Mg2V2O7 (001) (P-1) covered by Al (100) (Fm-3m) was studied in ML-r2SCAN+rVV10 with HSE06 band edges (remark: this method failed a lab check), where its electron barrier equals 0.4 eV.
Nb substituting for W (NbW) in hexagonal WMnLa3O6S3 (space group P63/m, #176) was studied in ML-hybrid DFT (HSE06) (remark: further charges may be stable), where its transition level above valence band (0/-1) equals 0.2 eV.
silver containing dissolved fluorine at 600 kelvin was studied in ML-DFT (r2SCAN), where its free energy of segregation to grain boundaries equals -0.6 eV.
In substituting for Ge (InGe) in tetragonal GeSiS4 (space group I-4, #82) (at the chemical potential limit most favorable to the defect) was studied in ML-r2SCAN with HSE06 band edges (remark: further charges may be stable), where its formation energy with Fermi level in mid gap equals 0.5 eV.
Within an ML model of a dielectric-dependent hybrid+SOC, the KNbO3/YLuO3 heterojunction (substrate: KTaO3(001)) (remark: this method failed a lab check) is found to have an electron barrier from the first layer into the second of 3.8 eV.
Within an ML model of a learned potential, amorphous 82SiO2–18SrO (mol%) is found to have a density of 2.6 g/cm³.
the crystalline TaVN2/a-SiO2 interface was studied in ML-DFT (r2SCAN) (remark: a learned potential made the glass; this method failed a lab check), where its effective work function equals 3.5 eV.
Within ML-DFT (r2SCAN), Re2P on GaSb(001) is found to have an interface energy of 1.4 J/m².
the Au3Ni/a-Al2O3 interface was studied in ML-DFT (r2SCAN) (remark: a learned potential made the glass; this method failed a lab check), where its effective work function equals 4.9 eV.
Within ML-r2SCAN and HSE06, CaF2 (space group Pa-3) is found to have a static dielectric constant of 10.
Within ML-DFT (r2SCAN), triclinic BiAg3Se8Br16 (space group P1, #1) is found to have an electronic permittivity of 5.3.
Within ML-hybrid DFT (HSE06), hexagonal Pd3Sc6Se8O4 (space group P63, #173) is found to have a predicted band gap of 1.0 eV.